Machine-learning estimates, not calculations

germanium, vanadium at a substitutional site adjacent to the Cu interstitial by ML-HSE06 -> binding energy of the complex for neutral defects (positive means attraction) 1.45 eV
hexagonal La2O3 in P-3m1, Cd on La's site next to Zn on La's site by estimated HSE06 -> binding energy of the complex for Fermi energy at the conduction band edge (positive means attraction) -0.56 eV